| Compound | Symmetry | Case | Theory | Remark | Result |
|---|---|---|---|---|---|
| tetragonal V₂Fe₅SiB₂ | P4/mbm, no. 127 | - | ML-r2SCAN | - | plasma frequency ω_p 1.90 eV |
| Cu2O | Pn-3m | N on O's site | ML-HSE06 | further charges may be stable | (+/0) charge transition level above the VBM 0.03 eV |
| rhombohedral strontium carbodiimide (SrCN₂) | R-3m, no. 166 | S_N, at the defect's most favorable μ limit | ML-r2SCAN with HSE06 band edges | further charges may be stable | formation energy ΔE_f with the Fermi level at the center of the bandgap 3.79 eV |
| monoclinic Ta₅BeRu₄ | C2/m, no. 12 | - | ML-r2SCAN | - | estimated electronic band gap 0.00 eV |
| cubic GaAs(110) with a cubic Si(111) overlayer | - | - | ML-r2SCAN+rVV10 | this method failed a lab check | work of separation W_sep 1.94 J/m² |
| trigonal stannic sulfide (SnS₂) | P-3m1, no. 164 | Al_Sn | ML-HSE06 | further charges may be stable | (0/-) charge transition level above the VBM 0.63 eV |
| orthorhombic Ca₃Sc₂O₆ | Pmc2₁, no. 26 | - | ML-HSE06 | - | optical dielectric constant 3.66 |
| monoclinic Rb₈MgPaBr₄Cl₁₀ | P2/c, no. 13 | - | ML-r2SCAN+rVV10 | - | estimated electronic band gap 1.32 eV |
| A15 wolfram | - | La in dilute solid solution | ML-r2SCAN | - | dissolution energy from the elemental solute 5.23 eV |
| β-Al₀.₅In₀.₂₅Ga₁.₂₅O₃/β-Ga₀.₅Al₁.₅O₃, strained to β-Ga₂O₃ (010) | - | - | an ML model of a dielectric-dependent hybrid+SOC | this method failed a lab check | band offset CBM(second layer) − CBM(first layer) 1.24 eV |
| orthorhombic BiInS | Pnma, no. 62 | Inᵢ, at the defect's most favorable μ limit | ML-r2SCAN+rVV10 with HSE06 band edges | further charges may be stable | formation energy ΔE_f with the Fermi level at the center of the bandgap 1.07 eV |
| triclinic CaBi₂B₄O₁₀ | P-1, no. 2 | - | ML-r2SCAN | - | average electron effective mass 1.86 m_e |